- AcBeB$_3$O$_7$ in #7: ML-r2SCAN, quasi-harmonic to first order r2SCAN-calculated average linear thermal expansivity at T = 300 K 6 ppm/°C
- V$_{12}$Co$_3$As in #47: ML-r²SCAN ΔH$_f$ -0.2 eV/atom